Surrogate-model predictions

diamond cubic elemental silicon (Fd$\bar{3}$m), pair made of Zn on a lattice site and Mn at an interstitial site by ML-estimated HSE06 → binding energy (positive if they attract) (Fermi level at the valence band's top) 1.71 eV
HfSiO4 (I41/amd), F on O's site next to Y on Si's site by ML-HSE06 (remark: shallow levels aren't counted) → transition level above valence band (0/-2) 5.96 eV
o-hafnium(IV) oxide (Pca2$_{1}$), pair made of Hf-site Fe and O-site Se by estimated HSE06 → binding energy (positive if they attract) (between neutral defects) 1.49 eV
zinc-blende gallium monoarsenide, pair made of As-site N and Ga-site P by ML-estimated HSE06 → binding energy (positive if they attract) (N_As(0) + P_Ga(0) → N_As–P_Ga(0)) 0.82 eV